Estimated by a model fitted to DFT

crystal  space group  case  functional  result
4H-silicon carbide  -  Au replacing Si paired with P replacing Si  surrogate HSE06  E_b for (Au_Si–P_Si) (q = +1) from Au_Si (q = 0) + P_Si (q = +1) (positive if bound) 0.23 eV
baddeleyite-type hafnium oxide  -  N replacing O paired with a vacancy on the O sublattice  ML-predicted HSE06  E_b for neutral pair from neutral constituents (positive if bound) 2.88 eV
α-quartz SiO2  P3221  As on Si's site next to interstitial Na  ML-predicted HSE06  E_b for (As_Si–Na_i) (q = -2) from As_Si (q = -1) + Na_i (q = -1) (positive if bound) 0.82 eV
InP (indium phosphide)  -  As replacing In paired with Cl replacing P  ML-predicted HSE06  E_b for (As_In–Cl_P) (q = +2) from As_In (q = 0) + Cl_P (q = +2) (positive if bound) 1.16 eV
monoclinic HfZrO4 (HZO)  Pc  Be replacing Zr paired with a Fe interstitial defect, chemically ordered alloy  ML-HSE06  E_b for (Be_Zr–Fe_i) (q = -3) from Be_Zr (q = -2) + Fe_i (q = -1) (positive if bound) 0.65 eV
zincblende boron nitride  -  Na replacing B paired with a H interstitial defect  ML-predicted HSE06  E_b for (Na_B–H_i) (q = +1) from Na_B (q = 0) + H_i (q = +1) (positive if bound) 2.3 eV
wurtzite beryllium oxide  -  Cl replacing O paired with Sb replacing Be  ML-predicted HSE06  E_b for (Cl_O–Sb_Be) (q = +4) from Cl_O (q = +1) + Sb_Be (q = +3) (positive if bound) -1.83 eV
GaN (gallium nitride)  -  Ag replacing Ga paired with Fe replacing Ga  ML-estimated HSE06  E_b for (Ag_Ga–Fe_Ga) (q = -1) from Ag_Ga (q = -1) + Fe_Ga (q = 0) (positive if bound) 0.32 eV